Learned estimates of DFT results.

a PtCoO$_{2}$/GaAs(110) Schottky junction was studied in ML-r2SCAN, where its interfacial energy equals -1.40 J m-2.
Fe3Si on Ge(111) was studied in ML-r2SCAN, where its interfacial energy equals 1.91 J m-2.
NbB on InGaAs2(110) was studied in ML-r2SCAN, where its interfacial energy equals 1.53 J m-2.
Within ML-r2SCAN, Pt7Cu on AlGaN2(000-1) is found to have an interfacial energy of 0.68 J m-2.